Surrogate-model predictions

BN (F-43m), Br on N's site next to interstitial H; surrogate HSE06 (remark: shallow levels aren't counted); transition level below conduction band (+1/-1): 0.05 eV
rutile GeO2, Ca-Sn pair (Ca_Ge–Sn_Ge); ML-estimated HSE06 (remark: shallow levels aren't counted); transition level below conduction band (+2/+1): 3.72 eV